Values estimated by a neural network for possibly hypothetical materials

Al4VW3O12 in No. 14; ML-r²SCAN+U; μ_0M 0.00 T
MgSbSi2O6 in No. 61; ML-r²SCAN+U; electron m* (∥ c) 1.3 mₑ
AgB12C2 in No. 74; ML-r²SCAN; Debye temperature θ_D 1003 K
YTaCo4Sb4 in No. 123; ML-r²SCAN; lowest unscreened intraband plasma energy over electric-field directions 2.1 eV
Hf4Al4CuGe2C in No. 156; ML-r²SCAN; colour parameter L* 77
La5Cu4P4O4Br2 in I4/mmm; ML-r²SCAN; elastic constant C66 57 GPa
Y3AuCo12 in No. 123; ML-r²SCAN; ħω of the lowest plasmon 13 eV
CsGdSe2 in No. 166; ML-r²SCAN+rVV10; estimated band gap with SOC 2.0 eV